{"compound": "Sr₂Ge₃O₈", "space_group": "P2₁/c, monoclinic", "method": "ML-HSE06", "estimated band gap [eV]": 5.01}
{"compound": "CuSi₂O₆P", "space_group": "C2/c, monoclinic", "method": "ML-HSE06", "estimated band gap [eV]": 4.29}